Predictions of a model fitted to DFT

[ML-r2SCAN+rVV10] monolayer BiOBr on ZrSiTe: unrelaxed work of adhesion = 0.21 J m-2
[ML-r²SCAN] orthorhombic Sc12In2SnRh in Pbcn, #60: bulk resistivity at room temperature = 159 μΩ cm
[ML-r²SCAN] triclinic MgH4Bi2Se8 (1-10) surface in P-1, #2, from the bulk band edges: E_vac − E_VBM = 5.51 eV
[an ML model of the study of adsorption in HSE06 (starting from r2SCAN's structures)] Ca5SrIr3 in Cm, (201) surface: HSE06 adsorption energy of F = -2.63 eV
[ML-r2SCAN+rVV10 with HSE06 band edges] Ta2Se3(10-1) (P21/m)/lithium antimonide (111) (Fm-3m) stack (remark: this method failed a lab check): Schottky barrier to the conduction band = 1.29 eV
[ML-r2SCAN+rVV10] silver(111) in contact with ilmenite-type magnesium titanate (10−14) (remark: this method failed a lab check): work of separation W_sep = 0.69 J m-2
[an ML model of the study of a defect (r2SCAN+rVV10, against HSE06's band edges, with one trapped carrier's self-interaction removed)] rhombohedral KAlSi3CS6 in R3m, #160, substitutional P on the C site (remark: further charges may be stable): energy of formation of the defect with the Fermi energy at the gap centre, in the growth limit that favours it = 0.67 eV
[ML-r2SCAN+rVV10] nickel disilicide (111) (Fm-3m)/gallium oxide (100) (C2/m) (remark: this method failed a lab check): work of separation W_sep = 0.79 J m-2
[ML-DD-RSH-CAM] cubic ordered In1.5Ga0.5O3 in Ia-3, #206, substitutional Mg on the Ga site (remark: further charges may be stable): (0/-1) level relative to the valence band maximum = 1.44 eV
[ML-r²SCAN] triclinic Lu4CoO8 in P-1, #2: CBM effective mass = 9.6 m0
[ML-r2SCAN+rVV10] trigonal HoMnPS in P-3m1, #164, neutral P-site vacancy, P-rich: formation enthalpy = 3.58 eV
[ML-r2SCAN with HSE06 band edges] Nb3Rh/gallium phosphide (001) interface (remark: this method failed a lab check): Schottky barrier to the conduction band = 1.09 eV
[ML-r2SCAN+rVV10] amorphous Sr67Pb33 oxide (remark: a learned potential made the glass): mass density = 5.94 g/cm3
[ML-r2SCAN+rVV10] amorphous Mo80Al20 oxide (remark: a learned potential made the glass): mass density = 4.36 g/cm3
[ML-r²SCAN] orthorhombic SrMgCl4 (010) surface in Cmcm, #63: E_vac − E_VBM = 7.94 eV
[ML-r²SCAN] trigonal Y2PaC2 in P-3m1, #164: estimated energy band gap = 0.00 eV